# Machine-learning estimates (not simulated directly)

We ran ML-DFT-r2SCAN on orthorhombic TmZrGe4 (Amm2) and found that its heat of formation is -0.64 eV/atom.